amorphous Zr59Y36Si5 oxide; ML-r2SCAN with HSE06's shift (remark: a learned potential made the glass; this method failed a lab check); estimated optical gap E_opt from Tauc extrapolation: 5.2 eV
amorphous La67Ta19Ba14 oxynitride with 20% N; ML-r2SCAN with HSE06's shift (remark: a learned potential made the glass; this method failed a lab check); estimated optical gap E_opt from Tauc extrapolation: 3.5 eV
Sb44Ge35Zn14S7 glass; ML-r2SCAN with HSE06's shift (remark: a learned potential made the glass; this method failed a lab check); estimated optical gap E_opt from Tauc extrapolation: 0.3 eV
amorphous Y52Al48 oxide; ML-r2SCAN with HSE06's shift (remark: a learned potential made the glass; this method failed a lab check); estimated optical gap E_opt from Tauc extrapolation: 5.6 eV
amorphous Si49Zr22Y19Sr10 oxynitride with 24% N; ML-r2SCAN with HSE06's shift (remark: a learned potential made the glass; this method failed a lab check); estimated optical gap E_opt from Tauc extrapolation: 4.2 eV
amorphous Si69B26Fe5 oxide; ML-r2SCAN with HSE06's shift (remark: a learned potential made the glass; this method failed a lab check); estimated optical gap E_opt from Tauc extrapolation: 6.1 eV
HfO2-Ta2O5-BaO glass (molar ratio 61.1:27.4:11.5); ML-r2SCAN with HSE06's shift (remark: a learned potential made the glass; this method failed a lab check); estimated optical gap E_opt from Tauc extrapolation: 4.9 eV
Ga2O3-TiO2-SiO2 glass (molar ratio 33.3:48:18.7); ML-r2SCAN with HSE06's shift (remark: a learned potential made the glass; this method failed a lab check); estimated optical gap E_opt from Tauc extrapolation: 4.4 eV
Ba0.61Zr0.39O1.19N0.13 glass; ML-r2SCAN with HSE06's shift (remark: a learned potential made the glass; this method failed a lab check); estimated optical gap E_opt from Tauc extrapolation: 3.7 eV
SiO2-ZnO glass (molar ratio 86:14); ML-r2SCAN with HSE06's shift (remark: a learned potential made the glass; this method failed a lab check); estimated optical gap E_opt from Tauc extrapolation: 5.6 eV
TiO2-Nb2O5-Ta2O5 glass (molar ratio 86.4:9.7:4); ML-r2SCAN with HSE06's shift (remark: a learned potential made the glass; this method failed a lab check); estimated optical gap E_opt from Tauc extrapolation: 4.0 eV
HfO2-SiO2-P2O5 glass (molar ratio 66.7:29.2:4.2); ML-r2SCAN with HSE06's shift (remark: a learned potential made the glass; this method failed a lab check); estimated optical gap E_opt from Tauc extrapolation: 5.8 eV
amorphous Si54Al29Ba17 oxynitride with 7% N; ML-r2SCAN with HSE06's shift (remark: a learned potential made the glass; this method failed a lab check); estimated optical gap E_opt from Tauc extrapolation: 6.0 eV
Al2O3-MgO glass (molar ratio 69.5:30.5); ML-r2SCAN with HSE06's shift (remark: a learned potential made the glass; this method failed a lab check); estimated optical gap E_opt from Tauc extrapolation: 5.3 eV
Ta2O5-Bi2O3-La2O3-ZrO2 glass (molar ratio 63.8:15.2:11.4:9.5); ML-r2SCAN with HSE06's shift (remark: a learned potential made the glass; this method failed a lab check); estimated optical gap E_opt from Tauc extrapolation: 4.5 eV
SiO2-B2O3-La2O3 glass (molar ratio 63.9:20.4:15.6); ML-r2SCAN with HSE06's shift (remark: a learned potential made the glass; this method failed a lab check); estimated optical gap E_opt from Tauc extrapolation: 6.6 eV
Si0.54Al0.33B0.08Zr0.05O1.35N0.3 glass; ML-r2SCAN with HSE06's shift (remark: a learned potential made the glass; this method failed a lab check); estimated optical gap E_opt from Tauc extrapolation: 5.0 eV
amorphous Hf34Te33Nb19Ta14 oxide; ML-r2SCAN with HSE06's shift (remark: a learned potential made the glass; this method failed a lab check); estimated optical gap E_opt from Tauc extrapolation: 4.0 eV
Al2O3-GeO2-SiO2 glass (molar ratio 53.8:36.9:9.2); ML-r2SCAN with HSE06's shift (remark: a learned potential made the glass; this method failed a lab check); estimated optical gap E_opt from Tauc extrapolation: 4.8 eV
amorphous B38Sn34In28 oxide; ML-r2SCAN with HSE06's shift (remark: a learned potential made the glass; this method failed a lab check); estimated optical gap E_opt from Tauc extrapolation: 3.1 eV
HfO2-TiO2-Ta2O5 glass (molar ratio 56:29.7:14.3); ML-r2SCAN with HSE06's shift (remark: a learned potential made the glass; this method failed a lab check); estimated optical gap E_opt from Tauc extrapolation: 4.4 eV
Se52Te37Ge11 glass; ML-r2SCAN with HSE06's shift (remark: a learned potential made the glass; this method failed a lab check); estimated optical gap E_opt from Tauc extrapolation: 1.0 eV
Al0.71Si0.29ON0.43 glass; ML-r2SCAN with HSE06's shift (remark: a learned potential made the glass; this method failed a lab check); estimated optical gap E_opt from Tauc extrapolation: 5.1 eV
amorphous As25Ba26Se49; ML-r2SCAN with HSE06's shift (remark: a learned potential made the glass; this method failed a lab check); estimated optical gap E_opt from Tauc extrapolation: 2.0 eV
amorphous Si68Co32 oxynitride with 11% N; ML-r2SCAN with HSE06's shift (remark: a learned potential made the glass; this method failed a lab check); estimated optical gap E_opt from Tauc extrapolation: 4.7 eV
amorphous Ge33In9S45Te13; ML-r2SCAN with HSE06's shift (remark: a learned potential made the glass; this method failed a lab check); estimated optical gap E_opt from Tauc extrapolation: 1.1 eV
La0.45Si0.44Zn0.11O0.99N0.45 glass; ML-r2SCAN with HSE06's shift (remark: a learned potential made the glass; this method failed a lab check); estimated optical gap E_opt from Tauc extrapolation: 4.1 eV
Ta0.86Al0.14O0.9N0.97 glass; ML-r2SCAN with HSE06's shift (remark: a learned potential made the glass; this method failed a lab check); estimated optical gap E_opt from Tauc extrapolation: 3.2 eV
amorphous Zn69W31 oxide; ML-r2SCAN with HSE06's shift (remark: a learned potential made the glass; this method failed a lab check); estimated optical gap E_opt from Tauc extrapolation: 3.9 eV
Si85Ge15 glass; ML-r2SCAN with HSE06's shift (remark: a learned potential made the glass; this method failed a lab check); estimated optical gap E_opt from Tauc extrapolation: 1.3 eV
SiO2-ZrO2-BaO glass (molar ratio 63:22:15); ML-r2SCAN with HSE06's shift (remark: a learned potential made the glass; this method failed a lab check); estimated optical gap E_opt from Tauc extrapolation: 5.9 eV
Y2O3-SiO2 glass (molar ratio 60:40); ML-r2SCAN with HSE06's shift (remark: a learned potential made the glass; this method failed a lab check); estimated optical gap E_opt from Tauc extrapolation: 5.7 eV